ML-r²SCAN gives Na3MoO4Cl (P4/nmm) an electronic part of the relative permittivity (ε_el) of 2.56.
ML-HSE06 predicts that Ba₃CoRhO₆ (barium cobalt rhodium oxide) (P1̄) has an electronic part of the relative permittivity (ε_el) of 4.82.
ML-r²SCAN gives BePt on amorphous HfO2 with 2 O/nm² between them (remark: a learned potential made the glass) an unrelaxed interfacial separation energy per unit area of 3.57 J/m^2.
ML-r²SCAN gives arsenic in copper at 800 K a Gibbs energy of GB segregation of -0.58 eV.
ML-r²SCAN and r²SCAN+rVV10 predicts that GaInSSe₃Zn (P1) has an ε_s of 9.6.
ML-r²SCAN predicts that the Ca-Mn-Ga-Ru compound CaMnGa₆Ru (R3m) has a compression modulus of 87 GPa.
ML-HSE06 on a learned potential's paths gives V_Ag migration in AgHgIS (Pmma) (ion charge: 1, path: the easiest) a migration barrier of 0.22 eV.
ML-r²SCAN with hybrid band edges predicts that an a-Ti₀.₇Nb₀.₃O₂.₁₅/Si stack (remark: a learned potential made the glass; this method failed a lab check) has a conduction-band offset ΔE_c (insulator relative to the semiconductor) of 0.14 eV.
an ML model of the study of a defect (r²SCAN, against HSE06's band edges) predicts that Mn at an interstitial site in GeIn₄S₄ (Pa3̄) (remark: further charges may be stable) has an energy of formation of the defect with the Fermi energy at the gap centre, in the growth limit that favours it of 0.31 eV.
ML-r²SCAN gives La₆O₁₅S₂Tb₂Ti₂ (Immm) an electronic part of the relative permittivity (ε_el) of 4.85.
ML-r²SCAN+rVV10 with HSE06 band edges gives a film of PtSi(100) on RuAl₂(001) (remark: this method failed a lab check) an n-SBH of 0.82 eV.
ML-HSE06 predicts that ordered ZnBr₀.₅Cl₁.₅ (Pmm2) has an estimated band gap of 4.43 eV.
ML-r²SCAN predicts that a neutral S-site vacancy in AsGaSZn (R3m) (S-rich) has a formation energy E_f of 3.95 eV.
ML-r²SCAN+rVV10 predicts that Hf(0001) covered by PdGa(100) (remark: this method failed a lab check) has an ideal work of separation (W_sep) of 3.56 J/m^2.
ML-r²SCAN predicts that Rb₃Hg₄F₁₂ (rubidium mercury fluoride) (Im3̄) has a ΔH_f of -2.01 eV atom⁻¹.
ML-HSE06 gives the (010) surface of NpV2PoO8 (Cm) (from the bulk band edges) an IP of 6.15 eV.